| Crystal | Symmetry | Case | Functional | Remark | Result |
|---|---|---|---|---|---|
| MgHf2O5 | Cmcm | F on O's site, in the growth that favours it most | ML-r2SCAN with HSE06 band edges | further charges may be stable | energy of defect formation with the Fermi level at the gap centre -1.13 eV |
| PtSr2S4(010) | Ama2, #40 | from the bulk band edges | ML-HSE06 | - | ionization potential (IP) 4.55 eV |
| RuNiCaAs2(114) | I-4m2, #119 | - | ML-RPBE | - | OOH adsorption energy (RPBE) 2.70 eV |
| Cd3Rb2Te6S2 | C2, #5 | - | ML-HSE06 | - | estimated bandgap 1.63 eV |